| crystal | space group | functional | result |
|---|---|---|---|
| hexagonal rubidium nickel trifluoride | P6$_{3}$/mmc, #194 | ML-r2SCAN+U and HSE06 | electronic permittivity 2.28 |
| monoclinic Ir$_{2}$Pr$_{5}$O$_{12}$ | C2/m, #12 | ML-r2SCAN meta-GGA | electronic permittivity by r2SCAN 7.11 |
| trigonal BeMnCaP$_{2}$ | P3m1, #156 | ML-r2SCAN meta-GGA | electronic permittivity 9.6 |
| Sr2TiB2S4O3 | Amm2 | ML-r2SCAN meta-GGA | electronic permittivity 4.65 |
| monoclinic NbBa$_{2}$Rb$_{3}$O$_{6}$ | C2/m, #12 | ML-r2SCAN meta-GGA | electronic permittivity by r2SCAN 3.65 |
| CsZnGaF6 | Imma | ML-r2SCANh | electronic permittivity 2.15 |
| triclinic Ag$_{2}$In$_{2}$ZnCaS$_{6}$ | P1, #1 | ML-r2SCAN and r2SCAN+rVV10 | electronic permittivity 5.50 |
| LiAsO3 | C2/m | ML-r2SCAN meta-GGA | electronic permittivity 3.24 |
| LiPa2TaO8 | P2 | ML-r2SCAN meta-GGA | electronic permittivity 4.90 |
| cubic BeLi$_{6}$I$_{8}$ | Fm$\bar{3}$m, #225 | ML-r2SCAN meta-GGA | electronic permittivity by r2SCAN 3.83 |
| tetragonal AlGaAg$_{2}$Te$_{4}$ | I$\bar{4}$, #82 | ML-r2SCAN and r2SCAN+rVV10 | electronic permittivity 8.7 |
| trigonal MnGa$_{5}$La$_{3}$O$_{14}$ | P3, #143 | ML-r2SCAN meta-GGA | electronic permittivity 4.38 |
| orthorhombic Li$_{2}$Rb$_{2}$B$_{2}$O$_{5}$ | Cmcm, #63 | ML-HSE06 hybrid DFT | electronic permittivity 2.44 |
| trigonal PbSi$_{2}$O$_{6}$ | P$\bar{3}$1m, #162 | ML-r2SCAN meta-GGA | electronic permittivity 4.83 |
| monoclinic ScY$_{2}$Li$_{3}$S$_{6}$ | C2/m, #12 | ML-r2SCAN meta-GGA | electronic permittivity by r2SCAN 5.54 |
| tetragonal Sn$_{3}$NaK$_{3}$Se$_{8}$ | P4/nbm, #125 | ML-r2SCAN meta-GGA | electronic permittivity by r2SCAN 5.12 |
| orthorhombic plutonium(III) iodide | Cmcm, #63 | ML-HSE06 hybrid DFT | electronic permittivity 5.13 |
| RbHfAsSe | R3m | ML-r2SCAN meta-GGA | electronic permittivity by r2SCAN 8.4 |
| tetragonal sodium tetrahydridogallate | I4$_{1}$/a, #88 | ML-HSE06 hybrid DFT | electronic permittivity 3.05 |
| triclinic Mn$_{2}$HgSi$_{2}$O$_{7}$ | P$\bar{1}$, #2 | ML-HSE06 hybrid DFT | electronic permittivity 3.27 |
| tetragonal Hg$_{4}$Cd$_{4}$BeSe$_{9}$ | I$\bar{4}$m2, #119 | ML-r2SCAN meta-GGA | electronic permittivity by r2SCAN 8.8 |
| cubic Li$_{9}$NO$_{3}$ | Pm$\bar{3}$m, #221 | ML-r2SCAN meta-GGA | electronic permittivity 3.35 |
| orthorhombic VK$_{4}$P$_{2}$S$_{9}$ | Pna2$_{1}$, #33 | ML-r2SCAN meta-GGA | electronic permittivity 3.99 |
| triclinic C$_{9}$H$_{20}$O$_{4}$S$_{2}$ | P$\bar{1}$, #2 | ML-HSE06 hybrid DFT | electronic permittivity 2.41 |